A fitted model's guesses (not first-principles results)

- InY3As4 (space group Cmmm): ML-r2SCAN+rVV10 Poisson ratio (ν) 0.24
- Y3PtGa3Sn2 (space group P-62m): ML-DFT (r2SCAN) Poisson ratio (ν) 0.34